Machine-learning estimates (not simulated directly).

monoclinic Bi<sub>2</sub>Se<sub>3</sub>O<sub>10</sub>(100) on a tetragonal CuAlS<sub>2</sub>(110) substrate was studied in ML-r2SCAN+rVV10 with HSE06 band edges, where its VBO (Bi<sub>2</sub>Se<sub>3</sub>O<sub>10</sub> − CuAlS<sub>2</sub>) equals -2.7 eV.

Within ML-r2SCAN+rVV10 with HSE06 band edges, trigonal HfS<sub>2</sub>(0001) on a cubic Ge(110) substrate, coincidence cell 3 is found to have a VBO (HfS<sub>2</sub> − Ge) of -1.5 eV.

orthorhombic Bi<sub>2</sub>SiO<sub>5</sub>(100) on a LaBSe<sub>2</sub>(101) (I-42d) substrate was studied in ML-r2SCAN+rVV10 with HSE06 band edges, where its VBO (Bi<sub>2</sub>SiO<sub>5</sub> − LaBSe<sub>2</sub>) equals -2.6 eV.

Within ML-r2SCAN+rVV10 with HSE06 band edges, P2/c InNbO4(010) on P4mm PbTiO3(100) is found to have a VBO (InNbO<sub>4</sub> − PbTiO<sub>3</sub>) of -1.6 eV.

Within ML-r2SCAN+rVV10 with HSE06 band edges, orthorhombic MgB<sub>4</sub>(100) on an orthorhombic Si<sub>2</sub>CN<sub>4</sub>(100) substrate is found to have a VBO (MgB<sub>4</sub> − Si<sub>2</sub>CN<sub>4</sub>) of 3.5 eV.

Pbcm TlF(100) on F-43m AlSb(110) was studied in ML-r2SCAN+rVV10 with HSE06 band edges, where its VBO (TlF − AlSb) equals -1.4 eV.

tetragonal Ba<sub>4</sub>As<sub>2</sub>O(110) on an orthorhombic SiSe<sub>2</sub>(010) substrate was studied in ML-r2SCAN+rVV10 with HSE06 band edges, where its VBO (Ba<sub>4</sub>As<sub>2</sub>O − SiSe<sub>2</sub>) equals 2.3 eV.

Fm-3m MgS(100) on P4mm BaTiO3(210), fit 2 was studied in ML-r2SCAN+rVV10 with HSE06 band edges, where its VBO (MgS − BaTiO<sub>3</sub>) equals 1.1 eV.

monoclinic Ta<sub>2</sub>O<sub>5</sub>(110) on a tetragonal Bi<sub>2</sub>OS<sub>2</sub>(001) substrate, coincidence cell 2 was studied in ML-r2SCAN+rVV10 with HSE06 band edges, where its VBO (Ta<sub>2</sub>O<sub>5</sub> − Bi<sub>2</sub>OS<sub>2</sub>) equals -1.6 eV.

I4/mmm K2HgO2(001) on Fm-3m NaF(100) was studied in ML-r2SCAN+rVV10 with HSE06 band edges, where its VBO (K<sub>2</sub>HgO<sub>2</sub> − NaF) equals 3.7 eV.

Within ML-r2SCAN+rVV10 with HSE06 band edges, rhombohedral KPrTe<sub>2</sub>(10-14) on a monoclinic Ag<sub>2</sub>SiS<sub>3</sub>(10-1) substrate (remark: 4f levels left out) is found to have a VBO (KPrTe<sub>2</sub> − Ag<sub>2</sub>SiS<sub>3</sub>) of 0.8 eV.

tetragonal TmOI(001) on a rhombohedral Zn<sub>2</sub>SiO<sub>4</sub>(21-31) substrate was studied in ML-r2SCAN+rVV10 with HSE06 band edges (remark: 4f levels left out), where its VBO (TmOI − Zn<sub>2</sub>SiO<sub>4</sub>) equals 0.8 eV.

Within ML-r2SCAN+rVV10 with HSE06 band edges, orthorhombic PbBr<sub>2</sub>(001) on a cubic SrF<sub>2</sub>(111) substrate is found to have a VBO (PbBr<sub>2</sub> − SrF<sub>2</sub>) of 2.9 eV.

orthorhombic BaSiN<sub>2</sub>(010) on a cubic LiI(110) substrate was studied in ML-r2SCAN+rVV10 with HSE06 band edges, where its VBO (BaSiN<sub>2</sub> − LiI) equals 2.1 eV.

tetragonal ZnCN<sub>2</sub>(110) on an orthorhombic SrCaGe(001) substrate, coincidence cell 2 was studied in ML-r2SCAN+rVV10 with HSE06 band edges, where its VBO (ZnCN<sub>2</sub> − SrCaGe) equals -3.1 eV.

hexagonal MoS<sub>2</sub>(0001) on a trigonal Te(10-10) substrate was studied in ML-r2SCAN+rVV10 with HSE06 band edges, where its VBO (MoS<sub>2</sub> − Te) equals -0.9 eV.

rhombohedral Sr<sub>2</sub>NBr(0001) on a cubic Ge(100) substrate was studied in ML-r2SCAN+rVV10 with HSE06 band edges, where its VBO (Sr<sub>2</sub>NBr − Ge) equals -1.4 eV.

Within ML-r2SCAN+rVV10 with HSE06 band edges, I-42d AgAlSe2(101) on C2/m Y2Si2O7(110) is found to have a VBO (AgAlSe<sub>2</sub> − Y<sub>2</sub>Si<sub>2</sub>O<sub>7</sub>) of 2.8 eV.

Within ML-r2SCAN+rVV10 with HSE06 band edges, rhombohedral AgInO<sub>2</sub>(01-12) on a rhombohedral RbLuS<sub>2</sub>(0001) substrate is found to have a VBO (AgInO<sub>2</sub> − RbLuS<sub>2</sub>) of -1.5 eV.

Within ML-r2SCAN+rVV10 with HSE06 band edges, trigonal MgBr<sub>2</sub>(0001) on a cubic Ge(100) substrate is found to have a VBO (MgBr<sub>2</sub> − Ge) of -3.6 eV.

Within ML-r2SCAN+rVV10 with HSE06 band edges, cubic Ca<sub>4</sub>Al<sub>6</sub>O<sub>13</sub>(100) on a tetragonal Ga<sub>2</sub>AsP(001) [zincblende (100)] substrate is found to have a VBO (Ca<sub>4</sub>Al<sub>6</sub>O<sub>13</sub> − Ga<sub>2</sub>AsP) of -3.3 eV.

orthorhombic Au<sub>2</sub>O<sub>3</sub>(010) on a cubic RbGeI<sub>3</sub>(110) substrate was studied in ML-r2SCAN+rVV10 with HSE06 band edges, where its VBO (Au<sub>2</sub>O<sub>3</sub> − RbGeI<sub>3</sub>) equals -1.9 eV.

cubic MgS(100) on a GaSe(0001) (P-6m2) substrate was studied in ML-r2SCAN+rVV10 with HSE06 band edges, where its VBO (MgS − GaSe) equals -0.4 eV.

Within ML-r2SCAN+rVV10 with HSE06 band edges, cubic NaBr(100) on an orthorhombic BiGaO<sub>3</sub>(010) substrate is found to have a VBO (NaBr − BiGaO<sub>3</sub>) of -0.8 eV.